monolayer α-In2Se3 (octahedral In down) on Ga(010) by ML-r²SCAN+rVV10 -> unrelaxed work of separation W_sep 1.8 J m⁻²